# Learned estimates of DFT results

ML-r2SCAN+rVV10 predicts that SrCoGe (space group P4/nmm, tetragonal) has a stiffness matrix element C66 of 43.0 GPa. ML-r²SCAN gives Cs9Sb3Br4O7 (space group C2/m, monoclinic) a frequency of the highest phonon mode of 686 1/cm. ML-r2SCAN + SOC predicts that Rb2LaAs2O6 (space group R-3m, rhombohedral) has a conduction band spin splitting parameter αc of 0.0000 eV Å. ML-r2SCAN+rVV10 predicts that R-3m Pt3Te4(0001) on Pnnm RuAs2(101) has a smallest cross-interface atomic separation of 2.63 Å. ML-r²SCAN predicts that Sc2Pd2Ni (space group P4/mbm, tetragonal) has a mass density of 7.17 g cm⁻³. ML-r2SCAN + SOC predicts that C6H5Cl2Te (space group P21/c, monoclinic) has an Eg (r2SCAN+SOC) of 2.26 eV. ML-HSE predicts that Ta4In2NiI2O18 (space group P-1, triclinic) has a reflectance R (hν < Eg) of 0.133. ML-r²SCAN gives YAl6CrP2 (space group R-3m, rhombohedral) an ε″ (interband, 5 eV) of 11.3. ML-r²SCAN gives MgZnB24C4 (space group Imm2) a mean atomic volume of 7.76 Å³ per atom. ML-r2SCAN shifted to the HSE06 gap gives Na3Be2AlBi2S8 (space group R-3m, rhombohedral) an ordinary index no at 589 nm (E ⊥ c) of 2.88. ML-r²SCAN predicts that NaTi5H18C5O5 (space group Cm, monoclinic) has a r2SCAN band gap without spin-orbit coupling of 0.72 eV. ML-r²SCAN predicts that Rh9IrSr2 (space group P4/mmm) has a lowest unscreened intraband plasma energy over electric-field directions of 2.91 eV.